About these data: all values are estimated by a machine-learned model of the named method and are neither calculated nor measured. Some random noise has been added.

This section concerns HfSiO4 containing substitutional Mg on the Hf site and substitutional F on the O site as nearest neighbours (remark: all defects neutral), whose defect-pair binding energy in ML-estimated HSE06 is 6.37 eV.
Note on a defect pair in HfO2 (Pca21) with the H-on-O substitution next to the Mo_i defect: defect-pair binding energy (all species neutral, positive for attraction) with ML-estimated HSE06 is about 3.18 eV.
In the ML-estimated HSE06 description of an interstitial W atom paired with the Bi_O substitutional defect at nearest-neighbour distance in rutile TiO2, the defect-pair binding energy (all species neutral, positive for attraction) is 0.9 eV.
We consider the first-neighbour pair formed by the vanadium interstitial and the Ni interstitial in LaAlO3, for which the ML-estimated HSE06 pair stabilization energy (energy saved by combining two neutral defects into a neutral complex) is 0.7 eV.
